{"formula": "Ag5Au6Zn", "sg": "Cmmm", "xc": "ML-r²SCAN", "bare plasma frequency ωpl [eV]": 7.94}